Surrogate-model predictions for materials that may not exist (not simulated directly).

Crystal  Symmetry  System  Theory  Remark  Result
HfO2(001) (Pbca)/CuPN2(101) heterojunction  -  -  ML-r2SCAN+rVV10 with HSE06 band edges  -  valence-band edge of HfO2 above that of CuPN2 -2.28 eV
SnZn7Fe8O16  Cm, No. 8  -  ML-DD-r2SCANH with spin-orbit coupling  -  predicted band-gap energy 1.61 eV
ScAgSe2  P-3m1, No. 164  (10-12)-oriented surface  ML-r²SCAN  -  E_surf 0.42 J/m^2
amorphous Si21S79 (at.%)  -  -  ML-r2SCAN+D3  a learned potential made the glass  formation energy -0.38 eV per atom
amorphous (HfO2)0.324(Bi2O3)0.156(TiO2)0.266(ZrO2)0.254  -  -  ML-r2SCAN+rVV10  a learned potential made the glass  Young's modulus (Y) 103 GPa
CaCdO4  P21/c, No. 14  -  ML-r2SCAN+U  -  formation enthalpy -1.47 eV per atom
MgAg2SiS4  P-1, No. 2  -  ML-r2SCAN+rVV10  -  directionally averaged lattice thermal conductivity κl at 300 K for a monoisotopic composition (Peierls–Boltzmann equation, r2SCAN) 0.55 W/m·K
monolayer HfSe2 on Pt(100)  -  -  ML-r2SCAN+rVV10  -  unrelaxed work of separation W_sep 1.46 J/m^2
P4H14Cl2N2Zn  C2/c  -  ML-r2SCAN+rVV10  -  formation enthalpy -0.38 eV per atom
Na3P  P213, No. 198  Na diffusion via vacancies, path: the easiest  ML-r2SCAN on a learned potential's paths  -  Em 0.08 eV
CaTeO3  P42/m, No. 84  N substituting for O (N_O), Δμ at the growth limit of lowest defect ΔHf  ML-r2SCAN with HSE06 band edges  further charges may be stable  midgap formation energy 3.52 eV
Os(0001) deposited on Nb2O5(100) (B-type pentoxide type)  -  -  ML-r2SCAN+rVV10  this method failed a lab check  separation work 1.46 J/m^2
CrNiMg30O32  P4/mmm, No. 123  -  ML-r2SCAN+U  -  electron effective mass 15.8 m₀
Nb7TaGd8O32  C2, No. 5  -  ML-r²SCAN  -  B0 146 GPa
cubic C(100)/YCrO3(100) heterojunction  -  -  ML-r2SCAN+rVV10 with HSE06 band edges  -  valence-band edge of C above that of YCrO3 1.59 eV
PtCe10Se6O10  I4/mmm, No. 139  -  ML-r²SCAN  -  G-modulus 43.0 GPa
CaHfIrO6  P-31c  V on Ir's site  ML-r2SCAN with HSE06 band edges  further charges may be stable  transition level ε(0/+) measured from the VBM 0.76 eV
Bi3RhCo  Cmmm, No. 65  -  ML-PBEsol  -  B0 53 GPa
crystalline AlOs/a-ZrO2, with 2 O/nm² at the interface  -  -  ML-r²SCAN  a learned potential made the glass; this method failed a lab check  effective work function 4.13 eV
V2Mg3O8  P21/c, No. 14  -  ML-PBEsol+U  without LO-TO splitting  highest Γ-point phonon frequency 930 cm⁻¹
Na(110) on NaTaO3(010) (orthorhombic perovskite structure)  -  -  ML-r2SCAN+rVV10  this method failed a lab check  separation work 0.58 J/m^2
Ag2FeMnO4  P2/m  -  ML-r2SCAN+U  -  electron effective mass 1.18 m₀
TaN/CdS(000-1) metal-semiconductor junction  -  -  ML-r²SCAN  -  interface energy -1.14 J/m^2
NiAl(110) deposited on Bi2O3(−101) (bismite type)  -  -  ML-r2SCAN+rVV10 with HSE06 band edges  -  φBn 1.29 eV
crystalline Ti3NiC4/a-Al2O3  -  -  ML-r²SCAN  a learned potential made the glass; this method failed a lab check  effective work function 4.44 eV
Ca2Cd6ReCl3O12  Cmmm  -  ML-PBEsol + SOC  -  ρ(300 K) 80 μΩ cm
K4Li3Ti3V3Cd4O21  P2  -  ML-HSE06  -  static dielectric constant ε0 12.1
FeZn6V6Mn2O24  Cmce, No. 64  -  ML-HSE06, on the structure from r2SCAN+U  -  optical dielectric constant 4.40
Th3Al3ZnH2Rh5  Cm, No. 8  -  ML-r²SCAN  -  predicted band-gap energy 0.00 eV
TaS2(0001)/TiO2(110) (P42/mnm)  -  -  ML-r2SCAN+rVV10  this method failed a lab check  ideal work of separation (W_sep) 0.30 J/m^2
Fe4ZnMgS4O4  P-1, No. 2  -  ML-r2SCAN+U  -  B0 58 GPa
BePt/a-HfO2, with 4.5 O/nm² at the interface  -  -  ML-r²SCAN  a learned potential made the glass  unrelaxed work of separation 4.15 J/m^2